Within ML-r²SCAN+rVV10, amorphous Ga61As22W17 oxide (remark: a learned potential made the glass) is found to have a formation energy per atom of -1.94 eV atom⁻¹.

amorphous Ge23W28Bi25Se24 was studied in ML-r²SCAN+rVV10 (remark: a learned potential made the glass), where its formation energy per atom equals 0.05 eV atom⁻¹.

Within ML-r²SCAN+rVV10, amorphous Sn53As33Ga14 oxide (remark: a learned potential made the glass) is found to have a formation energy per atom of -1.71 eV atom⁻¹.

amorphous silicon zirconium oxide (Zr/(Si+Zr) = 0.33) was studied in ML-r²SCAN+rVV10 (remark: a learned potential made the glass), where its formation energy per atom equals -3.16 eV atom⁻¹.

Within ML-r²SCAN+rVV10, amorphous LaZrAlO$_{x}$ (La:Zr:Al = 69:16:15) (remark: a learned potential made the glass) is found to have a formation energy per atom of -3.65 eV atom⁻¹.

amorphous InSiSnO$_{x}$ (In:Si:Sn = 56:26:18) was studied in ML-r²SCAN+rVV10 (remark: a learned potential made the glass), where its formation energy per atom equals -2.10 eV atom⁻¹.

Within ML-r²SCAN+rVV10, amorphous TaSiLaCaO$_{x}$ (Ta:Si:La:Ca = 46:22:20:12) (remark: a learned potential made the glass) is found to have a formation energy per atom of -3.24 eV atom⁻¹.

Within ML-r²SCAN+rVV10, amorphous Al–As–Te–Se (16 at.% Al, 26 at.% As, 19 at.% Te and 39 at.% Se) (remark: a learned potential made the glass) is found to have a formation energy per atom of -0.27 eV atom⁻¹.

Within ML-DFT-r2SCAN, amorphous Co–Ni–Nb–P (50 at.% Co, 21 at.% Ni, 9 at.% Nb and 20 at.% P) (remark: a learned potential made the glass) is found to have a formation energy per atom of -0.21 eV atom⁻¹.

amorphous Ge–Sb–Se (22 at.% Ge, 35 at.% Sb and 43 at.% Se) was studied in ML-r²SCAN+rVV10 (remark: a learned potential made the glass), where its formation energy per atom equals -0.08 eV atom⁻¹.

amorphous YBiBaO$_{x}$ (Y:Bi:Ba = 67:19:14) was studied in ML-r²SCAN+rVV10 (remark: a learned potential made the glass), where its formation energy per atom equals -3.23 eV atom⁻¹.

amorphous Si82Al18 oxynitride with 37% N was studied in ML-r²SCAN+rVV10 (remark: a learned potential made the glass), where its formation energy per atom equals -2.20 eV atom⁻¹.